Surrogate-model predictions

Cmc21 Ag2GeS3(110) on Fm-3m CsF(100); estimated r2SCAN+rVV10; work per unit area to separate the interface into two free surfaces: 0.26 J/m^2
KCl(110) [Fm-3m] with a Ti5Si3(10-10) [P63/mcm] overlayer; estimated r2SCAN+rVV10 (remark: this method failed a lab check: work of separation); work per unit area to separate the interface into two free surfaces: 0.69 J/m^2
InSe(0001) [P63/mmc] with a Sc2C(0001) [P-3m1] overlayer; estimated r2SCAN+rVV10 (remark: this method failed a lab check: work of separation); work per unit area to separate the interface into two free surfaces: 1.92 J/m^2
PtF4(100) [Fdd2] with a BaTiO3(100) [P4mm] overlayer; estimated r2SCAN+rVV10; work per unit area to separate the interface into two free surfaces: 1.63 J/m^2
I-42m Cu2CdSnTe4(103) on Pna21 ZnCl2(100); estimated r2SCAN+rVV10; work per unit area to separate the interface into two free surfaces: 0.44 J/m^2
YNiSb(110) [F-43m] with a TaB2(10-12) [P6/mmm] overlayer; estimated r2SCAN+rVV10 (remark: this method failed a lab check: work of separation); work per unit area to separate the interface into two free surfaces: 3.17 J/m^2
BeS(110) [F-43m] with a GeTe(11-20) [R3m] overlayer; estimated r2SCAN+rVV10; work per unit area to separate the interface into two free surfaces: 0.3 J/m^2
AlAs(111)A [F-43m] with a MgO2H2(0001) [P-3m1] overlayer; estimated r2SCAN+rVV10; work per unit area to separate the interface into two free surfaces: 0.4 J/m^2
Os(0001)–TiB(101) (FeB structure) interface; estimated r2SCAN+rVV10 (remark: this method has passed no lab check, and failed one on pairs that react); reversible work per unit area to separate the interface into two free surfaces: 4.55 J/m^2
Na3As(0001) [P63/mmc] with a Pt(111) [Fm-3m] overlayer; estimated r2SCAN+rVV10 (remark: this method failed a lab check: work of separation); work per unit area to separate the interface into two free surfaces: 1.41 J/m^2
Pm-3m RuAl(111) on I41/amd YVO4(100); estimated r2SCAN+rVV10 (remark: this method failed a lab check: work of separation); work per unit area to separate the interface into two free surfaces: 1.38 J/m^2
P4/mmm TiAl(110) on I4/mmm WSi2(001); estimated r2SCAN+rVV10; work per unit area to separate the interface into two free surfaces: 3.5 J/m^2